Surrogate-model predictions

{"formula": "P2_1/c bismuth oxide (010) covered by P6_3/mmc cobalt(10-10)", "xc": "estimated r²SCAN+rVV10", "remark": "this method failed a lab check: work of separation", "separation work [J/m^2]": 1.08}
{"formula": "Pnma phosphorus pentoxide (100) covered by R-3c gallium fluoride (10-14)", "xc": "estimated r²SCAN+rVV10", "separation work [J/m^2]": 0.56}
{"formula": "I-42d zinc germanium phosphide (110) covered by Fm-3m scandium monoselenide (100)", "xc": "estimated r²SCAN+rVV10", "remark": "this method failed a lab check: work of separation", "separation work [J/m^2]": 1.28}
{"formula": "Fm-3m strontium sulfide (100) covered by Fd-3m PrMg2(110)", "xc": "estimated r²SCAN+rVV10", "remark": "this method failed a lab check: work of separation", "separation work [J/m^2]": 0.78}
{"formula": "F-43m ThNiSn(100) covered by F-43m boron arsenide (100)", "xc": "estimated r²SCAN+rVV10", "separation work [J/m^2]": 2.23}
{"formula": "Pnma calcium zirconate (010) covered by R-3m strontium cyanamide (01-12)", "xc": "estimated r²SCAN+rVV10", "separation work [J/m^2]": 1.24}
{"formula": "P-6m2 gallium selenide (0001) covered by R-3 chromium tribromide (0001)", "xc": "estimated r²SCAN+rVV10", "separation work [J/m^2]": 0.26}
{"formula": "P6/mmm BaAg5(11-21) on Cmcm HfSi2(001)", "xc": "estimated r²SCAN+rVV10", "separation work [J/m^2]": 1.8}
{"formula": "Pnnm CrB4(100) on P63/mmc MoSe2(0001)", "xc": "estimated r²SCAN+rVV10", "remark": "this method failed a lab check: work of separation", "separation work [J/m^2]": 1.58}
{"formula": "P6_3mc gallium nitride (10-10) covered by P4_2/mcm silver hexafluorotantalate (001)", "xc": "estimated r²SCAN+rVV10", "separation work [J/m^2]": 0.98}
{"formula": "I4/mcm barium ditelluride (100) covered by P-3m1 Ni2In3(0001)", "xc": "estimated r²SCAN+rVV10", "remark": "this method failed a lab check: work of separation", "separation work [J/m^2]": 1.1}
{"formula": "Fm-3m thorium(100) covered by P2_13 PtAl(111)", "xc": "estimated r²SCAN+rVV10", "separation work [J/m^2]": 3.96}